monoclinic Ba2Ca3Ga7RhO17 (#12), temperature: 300 K | ML-DFT (r2SCAN) | v_median of heat-carrying phonons: 2.68 km/s
monoclinic Sn7SiO4 (#5) | ML-r2SCAN+U | 66 component of the elastic stiffness tensor in Voigt notation: 16.5 GPa
orthorhombic LaAg5Se4 (#71) | ML-DFT (r2SCAN) | DOS(E_F): 0.0088 per eV per atom
In0.125Al0.875As0.6875P0.3125/Al0.5625Ga0.4375As heterostructure on GaP(001) | ML-HSE06 + spin-orbit coupling | predicted E_g(In0.125Al0.875As0.6875P0.3125): 1.63 eV
monoclinic BiZnTe (#14) | ML-r2SCAN shifted to the HSE06 gap + spin-orbit coupling | direct optical absorption coefficient α at λ = 589 nm: 39.2 per μm
orthorhombic rubidium thiocyanate (#46) | ML-r2SCAN + spin-orbit coupling | r2SCAN-calculated gap including spin-orbit effects: 4.67 eV
orthorhombic K12Ba2SrH18 (#63) | ML-DFT (r2SCAN) | r2SCAN-calculated gap in the absence of spin-orbit effects: 3.26 eV
tetragonal TiFe2Be4 (#139) | ML-DFT (r2SCAN) | Debye temperature T_D: 749 K